Estimates, from a fitted model

Columns: ML-estimated thermal conductivity [W/(m K)]; ML-estimated formation enthalpy [eV atom⁻¹]; ML-estimated Debye temperature [K]; ML-estimated volume per atom V₀ [Å³/atom]; ML-estimated melting temperature T_m [K]
KGdSc₆W₅O₂₆ is 3.25, -3.05, 430, 12.37, 1800
samarium pyrogermanate is 2.56, -2.91, 440, 13.20, 1800
Ba₃GaSb₃ (P2₁/c) is 0.88, -1.02, 180, 37.6, 1300
CsAlV₄Fe₂Te₇ is 1.40, -0.54, 200, 25.6, 1300
Hf₃Ga₄O₁₂ is 4.85, -2.98, 490, 11.09, 2100
SmPS is 2.64, -1.77, 340, 20.8, 1900
Rb7Os2Br15 is 0.53, -1.35, 120, 34.8, 730
Cr2MgSe4 is 3.29, -0.93, 270, 21.6, 1500